Rough figures, taken from calculations and perturbed at random

monoclinic HfO$_2$, pair made of a Ti atom occupying a Hf lattice site and an Y atom occupying a Hf lattice site (TiHf–YHf) | approximate DFT-HSE06 | pairing energy (> 0 is attractive) for neutral pair from neutral constituents 0.29 eV